Within ML-r2SCAN+rVV10, a two-layer EuB₂Se₆ slab (remark: this method failed a lab check) is found to have a separation work of 0.32 J m⁻².
Within ML-r2SCAN+rVV10, a two-layer CaPSe₃ slab (remark: this method failed a lab check) is found to have a separation work of 0.21 J m⁻².
a two-layer Nb₂AgI₄ slab was studied in ML-r2SCAN+rVV10 (remark: this method failed a lab check), where its separation work equals 0.26 J m⁻².
Within ML-r2SCAN+rVV10, a two-layer TaCoTe₂ slab (remark: this method failed a lab check) is found to have a separation work of 0.37 J m⁻².